Estimates, from a fitted model

For each compound: ML-estimated thermal conductivity k [W/(m K)]; ML-estimated Young modulus [GPa]; ML-estimated bulk modulus [GPa]; ML-estimated average volume per atom [Å³]
ScFe3O6, 8.0 212 198 10.7
Na3Ga3Mo2O10, 3.6 94 75 13.0
HfNiSb, 11 159 131 17.4
CuCr1.6Ge0.4S4, 1.7 99 91 17.3
Cd0.55Hg0.45Se, 1.3 42.7 52 28
Ag8GeO6, 1.0 45.3 83 15.1
Co2Se3, 2.6 117 91 16.5
Zr1.12Ir0.833Pt0.147Sb0.9, 5.3 178 158 20
Rb3CaCoP4O14, 1.6 68 52 15.1
Cs3Bi2Br6Cl3, 0.22 18.5 13.3 37
monoclinic HfCr5P3 (P2_1/m), 4.7 260 162 13.0
InAuF6, 2.0 38.6 22.7 14.3
CsTaO3, 3.2 102 65 17.4
Ag0.32In2Se2.4S0.6, 1.3 39.9 34.7 27
Ca0.8Mg0.2As3, 1.3 68 45.2 23
CaCs2Nb4CO14, 1.0 110 83 15.1
TiNiAs, 5.3 190 151 13.7
Sr5S8, 2.1 63 48.1 25
Cr2O23P4Pb8Si, 1.2 80 67 14.1
MgCuBi, 26 78 57 21
YCuSe2, 1.5 70 55 23
CeS2PO, 1.5 67 54 21
MnP3, 10 224 111 14.4
Ca2Zr2SiSn2, 4.9 112 71 24
ZrSbPt, 5.0 122 140 19.4
K0.97Li0.03LaF4, 3.1 67 59 15.7
Mg8Cd5Se13, 2.7 42.9 51 27
NaBiSO, 1.2 60 46.1 19.5
SrMgAs2O7, 2.3 105 78 13.2
VAg3Te4, 0.8 21.3 19.5 30
Al2GeO5, 8 240 155 10.7
Si0.7Ge0.3O2 (P3221), 5.5 87 43.0 12.6